Estimated by a model fitted to DFT

We ran estimated HSE06 on tin in place of one zirconium atom next to strontium at a zirconium site in monoclinic ZrO2 and found that its fixed-charge binding energy for Sn_Zr(-2) + Sr_Zr(-2) → Sn_Zr–Sr_Zr(-4) is -0.51 eV.